crystal	space group	case	method	remark	result
InxGa1−xP (x = 0.5)/AlN1−xSbx (x = 0.25), coherently strained to (001)-oriented GaAs	-	-	ML-HSE06 + spin-orbit coupling	this method failed a lab check	valence band offset of In0.5Ga0.5P with respect to AlN0.75Sb0.25 0.00 eV
Re in the Al matrix (T = 400 K)	-	-	ML-r²SCAN	-	free energy of grain boundary segregation -0.31 eV
NiO(100) with a SnO2(101) overlayer	-	-	ML-r²SCAN+rVV10	this method failed a lab check	separation work 2.11 J m-2
NaTaO3/SrxCa1−xZrO3 (x = 0.5), coherently strained to (001)-oriented SrTiO3	-	-	an ML model of a dielectric-dependent hybrid + spin-orbit coupling	this method failed a lab check	conduction band offset of Sr0.5Ca0.5ZrO3 with respect to NaTaO3 1.51 eV
Ta2B(001) with a Li(100) overlayer	-	-	ML-r²SCAN+rVV10	this method failed a lab check	separation work 2.28 J m-2
triclinic V12Cd2Si3Se13S13	P-1	-	ML-r²SCAN	-	hole effective mass mh* 7.0 m0
TiO2–In2O3 glass (83 mol% TiO2, 17 mol% In2O3)	-	-	ML-r²SCAN	a learned potential made the glass	dielectric constant κ (static) 26.4
tetragonal Rb3Zn2Br7(001) slab	I4/mmm	from the bulk band edges	ML-HSE06	-	ionisation energy 6.04 eV
monoclinic ordered K1.5Li0.5SnSe3	C2/m	-	ML-r²SCAN+rVV10	-	electron effective mass m* 0.57 m0
trigonal Sr2Be2InCuPd3	P31m	-	ML-r²SCAN	-	plasma frequency 5.02 eV
RbAuUTe3	Cmcm	temperature: 300	ML-r²SCAN+rVV10	-	κL (avg., isotopically pure, 300 K, r2SCAN-BTE) 0.99 W m-1 K-1
monoclinic Co2CdGeO6	P21/c	-	ML-r²SCAN+U	-	electron effective mass m* 3.8 m0
tetragonal Hf2TaCr3	P4/mmm	-	ML-r²SCAN	-	predicted energy band gap 0.00 eV
tetragonal SrAg2O4	I41/a	-	ML-r²SCAN	-	electron effective mass m* 3.0 m0
rhombohedral NaAg2RhCl2F4	R-3	-	ML-r²SCAN	-	predicted energy band gap 2.09 eV
hexagonal Co(10-10) with a TaSi2(10-11) overlayer	-	-	ML-r²SCAN+rVV10	this method failed a lab check	separation work 4.08 J m-2